Machine-learning estimates, not calculations

Compound & Symmetry & System & Theory & Kinetic barrier to long-range diffusion [eV] \\
\hline
BeO & P63mc & Ta migration by the interstitial mechanism, wurtzite, charge +2 & ML-predicted HSE06 & 1.75 \\